Estimated by a model fitted to DFT

At the ML-estimated HSE06 level, the V_Hf–Li_i complex in HfO2 (hafnia) (Pca2_1) shows a pair binding energy for (V_Hf–Li_i)⁰ formed from V_Hf⁻ + Li_i⁺ (> 0 is attractive) of 2.03 eV.
According to ML-HSE06, F on O's site next to Y on In's site in bixbyite In2O3 (Ia-3) has a pair binding energy for Fermi level in the middle of the gap (> 0 is attractive) of 0.1 eV.
At the ML-estimated HSE06 level, B on C's site next to Mg on Si's site in 4H-SiC (P63mc) shows a pair binding energy for neutral pair from neutral constituents (> 0 is attractive) of 1.4 eV.
According to estimated HSE06, Ca on Al's site next to I on O's site in α-Al2O3 (R-3c) has a pair binding energy for (Ca_Al–I_O)⁰ formed from Ca_Al⁻ + I_O⁺ (> 0 is attractive) of 1.05 eV.
According to ML-estimated HSE06, the Si_Ga–V_Ga complex in GaN (gallium nitride) has a pair binding energy for Fermi level at the conduction band minimum (> 0 is attractive) of 1.57 eV.
At the estimated HSE06 level, P on Ga's site next to Ti on Ga's site in InGaZnO4 (P2/m) (an ordered alloy) shows a pair binding energy for (P_Ga–Ti_Ga)³⁺ formed from P_Ga²⁺ + Ti_Ga⁺ (> 0 is attractive) of -0.43 eV.
At the ML-estimated HSE06 level, Ba on Si's site next to a vacancy of O in alpha-quartz SiO2 (P3221) shows a pair binding energy for (Ba_Si–V_O)⁰ formed from Ba_Si⁰ + V_O⁰ (> 0 is attractive) of 6.13 eV.